# A fitted model's guesses for materials that may not exist (not first-principles results)

When amorphous Si56Mg26Sr18 oxide is calculated with an ML model of a learned potential, the density ρ is 2.92 g/cc.
We ran an ML model of a learned potential on melt-quenched amorphous Si22Mg18O55.8N4.2 and found that its density ρ is 2.62 g/cc.